Crystal; Space group; Case; Theory; Remark; Result
CoNi₇Pt₄; P-1; -; ML-r²SCAN; -; ħω_p 5.0 eV
ZrTiTe4; P2/m; (100) surface; ML-r²SCAN; -; surface energy 0.1 J/m2
AlSnAsO4; P1; -; ML-r2SCAN+rVV10; -; predicted bandgap 2.0 eV
amorphous Ga46La27Te17Al10 oxide; -; -; ML-r2SCAN+rVV10; a learned potential made the glass; tensile modulus 78 GPa
monolayer ZrS2 on Cu(111); -; -; ML-r2SCAN+rVV10 with HSE06 band edges; this method failed a lab check; electron Schottky barrier 0.3 eV
KMoSbO6; Ima2; (110) surface; ML-r²SCAN; -; ionization potential 6.3 eV
CaHfAg₄; P4/mmm; -; ML-r²SCAN; -; ħω_p 3.7 eV
cubic GaAs(111)B covered by α-GaGeTe(0001), lattice match 2; -; -; ML-r2SCAN+rVV10 with HSE06 band edges; -; VBO (GaGeTe − GaAs) -0.6 eV
R-3m Bi(0001) on P4/nmm LaSF(001); -; -; ML-r2SCAN+rVV10 with HSE06 band edges; this method failed a lab check; electron Schottky barrier 0.0 eV
Ti₃Ru₃Cu₂; P2/m; -; ML-r²SCAN; -; elastic shear modulus 83 GPa
AgMg(110) on rock salt-structured NbC(110); -; -; ML-r2SCAN+rVV10; this method failed a lab check; interface separation energy 2.7 J/m2
CoIn/a-ZrO₂ gate stack; -; -; ML-r²SCAN; a learned potential made the glass; unrelaxed work of adhesion 0.4 J/m2